A fitted model's guesses for possibly hypothetical materials (not calculations)

According to ML-HSE06 with spin–orbit coupling, the Hg0.5625Mg0.4375S/In0.9375Ga0.0625P heterojunction (substrate: GaAs(001)) (remark: this method failed a lab check) has an electron barrier from the first layer into the second of 0.54 eV.